LaNi2Se2 (I4/mmm) was studied in ML-r2SCAN meta-GGA, where its absorptive part of the interband relative permittivity at 1.5 eV equals 12.